Approximate values from a learned model for possibly hypothetical materials (not first-principles results).

The (010) surface of CsNd2AgSe4 [Cmcm] was studied in ML-r²SCAN (remark: 4f levels left out), where its ionization energy equals 2.79 eV.
monoclinic Ag2ZnGa3 [C2/m, no. 12] was studied in ML-r²SCAN, where its shear modulus equals 18.6 GPa.
Within an ML model of a learned potential, amorphous Si95Ti3Sc2 oxynitride with 7% N is found to have a density of 2.28 g/cm³.
Within ML-r²SCAN+rVV10 with HSE06 band edges, orthorhombic BaCO3 (101)/tetragonal SrAu2O4 (110), lattice match 2 is found to have a valence offset (film less substrate) of -0.97 eV.
Within ML-r²SCAN with HSE06 band edges, a film of CaBi2 on SiGe (110) (remark: this method failed a lab check) is found to have an electron barrier of 0.81 eV.
Within ML-r²SCAN+rVV10, melt-quenched amorphous Ti0.43Ta0.37Al0.2Ox (remark: a learned potential made the glass) is found to have a density of 5.52 g/cm³.
Rh (001) bonded to rock salt-type BaO (001) was studied in ML-r²SCAN+rVV10 with HSE06 band edges, where its electron barrier equals 1.45 eV.
orthorhombic Si2N2O (010) grown on cubic CdSe (100) was studied in ML-r²SCAN+rVV10 (remark: this method failed a lab check), where its work of separation equals 1.16 J/m².
Within ML-r²SCAN with HSE06 band edges, the H interstitial in monoclinic MgZn2Si2O7 [C2, no. 5] (at the chemical potential limit most favorable to the defect) (remark: further charges may be stable) is found to have a formation energy with Fermi level in mid gap of 0.64 eV.
monoclinic Pd2GeO6 [C2/m, no. 12] was studied in ML-r²SCAN+rVV10, where its hole mass equals 2.90 m_e.
Within ML-r²SCAN+rVV10 with HSE06 band edges, Cu (111) bonded to andalusite-type Al2SiO5 (101) is found to have an electron barrier of 2.87 eV.
tetragonal ZrTa2 (110) [I-4m2, no. 119] was studied in ML-r²SCAN, where its work function equals 3.95 eV.
Within ML-r²SCAN, the (001) surface of Ta3Zn2N [P21/m] is found to have a work function of 4.47 eV.
Within ML-r²SCAN, Al with Ru in solid solution (400 K) is found to have a free energy of segregation to grain boundaries of -0.49 eV.
Within ML-r²SCAN, hexagonal BaAg2Zn3 [P6/mmm, no. 191] is found to have a formation energy of -0.16 eV/atom.
Within ML-r²SCAN, monoclinic Ag24CAs7HS31 [Cm, no. 8] (temperature: 300) is found to have a mean lattice thermal conductivity with one isotope of each element at 300 K by the Boltzmann equation in r2SCAN of 0.281 W/(m K).
A Cl-for-O substitution in hexagonal InAlO3 [P63/mmc, no. 194] (at the chemical potential limit most favorable to the defect) was studied in ML-r²SCAN with HSE06 band edges (remark: further charges may be stable), where its formation energy with Fermi level in mid gap equals 2.02 eV.
monoclinic CaCuGe2O6 (001) [P21/c, no. 14] (from the bulk band edges) was studied in ML-HSE, where its ionization energy equals 7.27 eV.
Within ML-r²SCAN with hybrid band edges, a-Mg0.7Lu0.3O0.84N0.21 on GaN (remark: a learned potential made the glass; this method failed a lab check) is found to have an electron barrier of 0.58 eV.
a film of Ag on Cd2SeTe (110) was studied in ML-r²SCAN, where its interface energy equals 0.63 J/m².
Within ML-r²SCAN, a neutral Mo vacancy in tetragonal TaMnMo2O8 [P-421m, no. 113] (Mo-rich) is found to have a formation energy of 3.76 eV.
cubic V6GaGe (321) [Pm-3, no. 200] was studied in ML-r²SCAN, where its work function equals 4.01 eV.
a-Fe0.85B0.08W0.07 was studied in ML-r²SCAN (remark: a learned potential made the glass), where its formation energy equals 0.16 eV/atom.
monoclinic YAlSe3 [Pm, no. 6] was studied in an ML model of an optimally tuned hybrid with spin-orbit coupling, where its predicted band gap equals 3.05 eV.